Learned estimates of DFT results for known or invented materials (not first-principles results).

[an ML model of a dielectric-dependent hybrid+SOC] interface of β-Al0.5In0.25Ga1.25O3 with β-AlInxGa1−xO3 (x = 0.5) on β-Al0.25Ga1.75O3(010) (remark: this method failed a lab check): hole barrier from the first layer into the second = 0.1 eV
[an ML model of a dielectric-dependent hybrid+SOC] CaHfO3/Ca0.5Pb0.5HfO3 on LaScO3(001) (remark: this method failed a lab check): hole barrier from the first layer into the second = -1.4 eV